ML-DFT-r2SCAN gives the (0001) surface of K4Ga14B3Ru in P-3 a surface energy of 0.34 J/m².